Estimated by a model fitted to DFT

ML-r²SCAN+rVV10 predicts that NiS (11-20) on top of TiB2 (0001) has an interface separation energy of 4.5 J m-2.